{"formula": "(NH4)2V3O8", "sg": "P4bm", "xc": "ML-r²SCAN+U+rVV10", "me* (DOS) [m0]": 8.9}
{"formula": "rhombohedral K4RuF6 (potassium ruthenium fluoride)", "sg": "R-3c, #167", "xc": "ML-DFT (r2SCAN)", "predicted direct band gap with SOC [eV]": 2.07}
{"formula": "monoclinic BaCe2Te5 (barium cerium telluride)", "sg": "C2/m, #12", "xc": "ML-r²SCAN+rVV10", "m*h,∥c [m0]": 2.30}
{"formula": "tetragonal Ca2Pt4CuGe3 (calcium platinum copper germanide)", "sg": "P-4m2, #115", "xc": "ML-DFT (r2SCAN)", "formation energy per atom including spin-orbit coupling [eV atom⁻¹]": -0.75}
{"formula": "monoclinic TaWAl2 intermetallic", "sg": "Pm, #6", "xc": "ML-DFT (r2SCAN)", "minimum plasma frequency [eV]": 3.77}
{"formula": "Sc5In4Hf", "sg": "P4/mmm", "xc": "ML-DFT (r2SCAN)", "minimum principal-axis bare plasma energy ħω_p,min [eV]": 1.62}
{"formula": "monoclinic ordered In1.5Ga3.5Sn", "sg": "P2/m, #10", "xc": "ML-DFT (r2SCAN)", "ε1 at 633 nm": -39.0}
{"formula": "cubic ScS2 (scandium sulfide)", "sg": "Pa-3, #205", "xc": "ML-DFT (r2SCAN)", "cohesive energy [eV atom⁻¹]": 4.96}
{"formula": "Sr3Ru4Ge4", "sg": "I-43m", "xc": "ML-DFT (r2SCAN)", "reflectance at 550 nm [%]": 39.0}
{"formula": "orthorhombic HfScTa6CuPd5", "sg": "Fmm2, #42", "xc": "ML-DFT (r2SCAN)", "average phonon frequency [cm⁻¹]": 139}
{"formula": "Sr3CaIrO6", "sg": "R-3c", "xc": "ML-DFT (r2SCAN)", "in-plane (ab) hole effective mass [m0]": 3.2}
{"formula": "Bi2O2(SO4)", "sg": "C2/c", "xc": "ML-r²SCAN shifted to the HSE06 gap", "α at 589 nm (direct transitions only) [per μm]": 0.0}
{"formula": "orthorhombic Y2AuH (yttrium gold hydride)", "sg": "Amm2, #38", "xc": "ML-DFT (r2SCAN)", "absorption cross section per unit volume of a small sphere in water from 700 to 1350 nm [μm²/μm³]": 6.93}
{"formula": "orthorhombic Ca2MgAsP", "sg": "Cmc21, #36", "xc": "ML-r²SCAN shifted to the HSE06 gap", "refractive index for 589 nm light polarised parallel to the c-axis": 3.07}
{"formula": "cubic ordered Hf0.5Zr2.5PdRu", "sg": "Fm-3m, #225", "xc": "ML-DFT (r2SCAN)", "magnetic moment [μ_B/atom]": 0.001}
{"formula": "monoclinic Zn17CuSi7Pd5", "sg": "C2, #5", "xc": "ML-DFT (r2SCAN)", "solar absorptance αs (opaque) [%]": 38.5}